Estimates for ideal, clean interfaces

{"compound": "tetragonal Ti₅Te₄(110)/cubic YAg(111)", "method": "surrogate r2SCAN+rVV10", "ideal work of separation [J m-2]": 1.32}